Machine-learning estimates, not calculations

| formula | space group | case | method | remark | result |
|---|---|---|---|---|---|
| zinc-blende boron monoarsenide | F-43m, #216 | C interstitial migration, +2 charge state | ML-estimated r²SCAN | - | migration barrier 1.21 eV |
| cadmium(II) telluride | - | V_{Cd}-mediated Be_{Cd} diffusion, -2 charge state | ML-estimated r²SCAN | - | migration barrier 1.66 eV |
| elemental silicon | - | Mn–Ag complex (Mn_{i}–Ag_{Si}) | estimated HSE06 | - | binding energy of the complex for Ag_{Si}^0 + Mn_{i}^+ -> (Ag_{Si}-Mn_{i})^+ (isolated defects minus complex) 1.4 eV |
| rutile germanium(IV) oxide | P42/mnm, #136 | V_{O}-mediated Se_{O} diffusion, +2 charge state | estimated r²SCAN | - | migration barrier 2.7 eV |
| bixbyite diindium trioxide | - | C–Li complex (C_{i}–Li_{In}) | ML-estimated HSE06 | - | binding energy of the complex for neutral pair from neutral constituents (isolated defects minus complex) 6.03 eV |
| sinoite (disilicon dinitride oxide) | - | Cl–Cl complex (Cl_{N}–Cl_{N}) | estimated HSE06 | - | binding energy of the complex for Fermi level at the valence band maximum (isolated defects minus complex) -1.85 eV |
| YOF | R-3m | Br migration by the interstitial mechanism, rhombohedral, charge -1 | estimated HSE06 | - | migration barrier 1.17 eV |
| cuprite (red copper oxide) | - | Si–Nb complex (Si_{Cu}–Nb_{Cu}) | ML-predicted HSE06 | - | binding energy of the complex for Nb_{Cu}^+ + Si_{Cu}^0 -> (Nb_{Cu}-Si_{Cu})^+ (isolated defects minus complex) 0.79 eV |
| 4H-carborundum | P63mc, #186 | V_{C}-mediated In_{C} diffusion, -1 charge state | ML-estimated HSE06 | - | migration barrier 5.26 eV |
| cubic yttrium sesquioxide | - | vacancy–Zn complex (V_{O}–Zn_{Y}) | surrogate HSE06 | - | binding energy of the complex for Zn_{Y}^0 + V_{O}^2+ -> (Zn_{Y}-V_{O})^2+ (isolated defects minus complex) 1.21 eV |
| HfSiO4 | I41/amd | Bi migration by the interstitial mechanism, zircon-type, charge -1 | surrogate r²SCAN | - | migration barrier 0.56 eV |
| fluorite-type cobalt disilicide | Fm-3m, #225 | V_{Si}-mediated Ti_{Si} diffusion | ML-estimated r²SCAN | - | migration barrier 1.99 eV |
| monoclinic gallium sesquioxide | - | F–Y complex (F_{i}–Y_{Ga}) | ML-predicted HSE06 | shallow levels aren't counted | (-/0) defect level below the bottom of the conduction band 2.93 eV |
| C | Fd-3m | O on C's site next to interstitial N | ML-estimated HSE06 | - | binding energy of the complex for Fermi level in the middle of the gap (isolated defects minus complex) 4.41 eV |
| alpha-quartz silicon(IV) oxide | - | K–vacancy complex (K_{i}–V_{O}) | surrogate HSE06 | - | binding energy of the complex for neutral pair from neutral constituents (isolated defects minus complex) 1.57 eV |
| gallium mononitride | - | N–Ga complex (N_{i}–Ga_{i}) | ML-HSE06 | - | binding energy of the complex for Ga_{i}^2+ + N_{i}^+ -> (Ga_{i}-N_{i})^3+ (isolated defects minus complex) 1.03 eV |
| hexagonal La2O3 | P-3m1 | I on O's site next to Si on La's site | surrogate HSE06 | - | binding energy of the complex for neutral pair from neutral constituents (isolated defects minus complex) 1.86 eV |
| c-boron nitride | - | Mo–Al complex (Mo_{B}–Al_{B}) | ML-HSE06 | - | binding energy of the complex for Al_{B}^0 + Mo_{B}^- -> (Al_{B}-Mo_{B})^- (isolated defects minus complex) 0.45 eV |
| indium gallium zinc oxide | P2/m, #10 | vacancy–Ba complex (V_{Zn}–Ba_{Zn}), alloy in an ordered configuration | ML-HSE06 | shallow levels aren't counted | (-/0) defect level above the top of the valence band 1.41 eV |
| β-trisilicon tetranitride | P63/m, #176 | Zr–C complex (Zr_{Si}–C_{Si}) | ML-predicted HSE06 | - | binding energy of the complex for C_{Si}^2- + Zr_{Si}^- -> (C_{Si}-Zr_{Si})^3- (isolated defects minus complex) 1.38 eV |
| aluminium nitride | - | La–Fe complex (La_{Al}–Fe_{Al}) | surrogate HSE06 | shallow levels aren't counted | (-/0) defect level below the bottom of the conduction band 2.23 eV |
| alpha-aluminum(III) oxide | - | Ga–Ag complex (Ga_{Al}–Ag_{Al}) | estimated HSE06 | shallow levels aren't counted | (+/2+) defect level above the top of the valence band 0.09 eV |
| fluorite CeO₂ | - | pair made of an Ag substitutional on Ce and a Re substitutional on Ce | surrogate HSE06 | shallow levels aren't counted | (2+/3+) defect level above the top of the valence band 0.44 eV |
| zinc monoxide | - | Li–Cr complex (Li_{i}–Cr_{i}) | ML-predicted HSE06 | - | binding energy of the complex for Cr_{i}^+ + Li_{i}^+ -> (Cr_{i}-Li_{i})^2+ (isolated defects minus complex) -0.3 eV |